Values estimated by a neural network (not simulated directly)

Compound & Symmetry & System & Method & Remark & Result \\
\hline
InAs(110) [F4̄3m] grown on PtC(100) [Fm3̄m] & - & - & ML-r2SCAN+rVV10 & this method failed a lab check & work of interfacial separation 1.4 J m⁻² \\
monoclinic Ba₂SiSb₆ & C2/c & Si vacancy hopping, ion charge: 3, path: the easiest & ML-r2SCAN on a learned potential's paths & - & diffusion energy barrier 1.1 eV \\